Machine-learning estimates, not calculations

Compound	Functional	Remark	Result
Ir(111)/Ta-terminated TaN(10−11) (tungsten carbide type)	ML-r²SCAN+rVV10	this method has passed no lab check, and failed one on pairs that react	reversible work per unit area to separate the interface into two free surfaces 5.17 J m⁻²
δ-Ni$_2$Si(001) on top of orthorhombic ScGe(010)	ML-r²SCAN+rVV10	-	work per unit area to separate the interface into two free surfaces 3.1 J m⁻²
AlB2-type YSi$_2$(10-10) on top of tetragonal ScPO$_4$(110)	ML-r²SCAN+rVV10	this method failed a lab check: work of separation	work per unit area to separate the interface into two free surfaces 0.34 J m⁻²
trigonal Ge$_2$As$_2$Te$_5$(0001) on top of cubic Na$_2$S(111)	ML-r²SCAN+rVV10	-	work per unit area to separate the interface into two free surfaces 0.26 J m⁻²
cubic CoAl(110) on top of cubic SrMg(110)	ML-r²SCAN+rVV10	-	work per unit area to separate the interface into two free surfaces 2.11 J m⁻²
cubic LaSn$_3$(110) on top of fcc Pt(110)	ML-r²SCAN+rVV10	-	work per unit area to separate the interface into two free surfaces 3.81 J m⁻²
trirutile ZnSb$_2$O$_6$(101) on top of rhombohedral ZnPtF$_6$(01-12)	ML-r²SCAN+rVV10	-	work per unit area to separate the interface into two free surfaces 1.01 J m⁻²
I41/amd YSi2(001) on Pnma SrNbO3(010)	ML-r²SCAN+rVV10	-	work per unit area to separate the interface into two free surfaces 2.29 J m⁻²
fcc Ni(100) on top of PbFCl-type BaHCl(101)	ML-r²SCAN+rVV10	this method failed a lab check: work of separation	work per unit area to separate the interface into two free surfaces 1.19 J m⁻²
cubic ZrN(100) on top of trigonal ZrSe$_2$(0001)	ML-r²SCAN+rVV10	this method failed a lab check: work of separation	work per unit area to separate the interface into two free surfaces 1.39 J m⁻²
orthorhombic YGe$_3$(021) on top of rhombohedral CaPdF$_6$(11-20)	ML-r²SCAN+rVV10	this method failed a lab check: work of separation	work per unit area to separate the interface into two free surfaces 2.81 J m⁻²
hexagonal WN(0001) on top of orthorhombic Y$_3$TaO$_7$(110)	ML-r²SCAN+rVV10	this method failed a lab check: work of separation	work per unit area to separate the interface into two free surfaces 2.55 J m⁻²
cubic CuCl(100) on top of SiO$_2$(001) [P4$_3$2$_1$2]	ML-r²SCAN+rVV10	-	work per unit area to separate the interface into two free surfaces 1.98 J m⁻²
cubic LaSn$_3$(100) on top of hexagonal Nb$_3$Se$_4$(10-10)	ML-r²SCAN+rVV10	-	work per unit area to separate the interface into two free surfaces 1.41 J m⁻²
F-43m ScNiSb(110) on P21/m PbTi3O7(100)	ML-r²SCAN+rVV10	-	work per unit area to separate the interface into two free surfaces 1.36 J m⁻²
tetragonal TiAl(101) on top of rhombohedral ZnSnF$_6$(01-12)	ML-r²SCAN+rVV10	this method failed a lab check: work of separation	work per unit area to separate the interface into two free surfaces 2.84 J m⁻²
Pd(111)/CuAl2-type Ni$_2$B(101)	ML-r²SCAN+rVV10	this method has passed no lab check, and failed one on pairs that react	reversible work per unit area to separate the interface into two free surfaces 4.15 J m⁻²
hexagonal Mg(10-10) on top of tetragonal HgI$_2$(001)	ML-r²SCAN+rVV10	this method failed a lab check: work of separation	work per unit area to separate the interface into two free surfaces 0.98 J m⁻²
fcc Al(100) on top of hexagonal Dy(10-11)	ML-r²SCAN+rVV10	-	work per unit area to separate the interface into two free surfaces 2.5 J m⁻²
rhombohedral B$_6$As(0001) on top of chalcopyrite MgGeAs$_2$(100)	ML-r²SCAN+rVV10	-	work per unit area to separate the interface into two free surfaces 2.25 J m⁻²
antifluorite Ir$_2$P(110) on top of cubic HfC(100)	ML-r²SCAN+rVV10	-	work per unit area to separate the interface into two free surfaces 2.65 J m⁻²
orthorhombic YGe$_3$(001) on top of hexagonal SrIn$_2$P$_2$(0001)	ML-r²SCAN+rVV10	this method failed a lab check: work of separation	work per unit area to separate the interface into two free surfaces 2 J m⁻²
tetragonal RbAlF$_4$(001) on top of hexagonal MoTe$_2$(0001)	ML-r²SCAN+rVV10	-	work per unit area to separate the interface into two free surfaces 0.15 J m⁻²
orthorhombic Ge$_2$ON$_2$(110) on top of rhombohedral MoS$_2$(0001)	ML-r²SCAN+rVV10	-	work per unit area to separate the interface into two free surfaces 0.35 J m⁻²